Estimates, from a fitted model

Columns: ML-estimated H_V [GPa]; ML-estimated volume per atom [Å³]; ML-estimated thermal conductivity [W m⁻¹ K⁻¹]
Na0.2Li0.9Bi0.97Os0.14Pt0.83S2.96 | 1.4 21 0.99
NbH0.06Al2.94 | 4.7 15.7 10.4
ZrFe4Si3 | 12 12.5 8.0
Mo0.3W0.7C | 25 10.3 96
CoSiSe | 9 14.9 9.3
Pd2W | 4.0 14.7 45.2
NiB12 | 32 7.2 58
ErAlCr | 4.6 19.2 3.77
Zr0.94Ce0.06Ga | 7.4 19.5 10.7
Ta4C3O | 17 11.2 31.8
RhCu4.5Ni0.5 | 3.4 12.0 56
Ti0.93Co0.07C | 31 10.3 29.5
BaCeCuTe3 | 1.7 32 0.90
Tb3Rb3Eu4Ge2S14 | 2.3 26 1.10
orthorhombic DyCoB4 (Pbam, No. 55) | 20 9.6 21.1
Pt0.66Rh0.34 | 0.8 14.6 84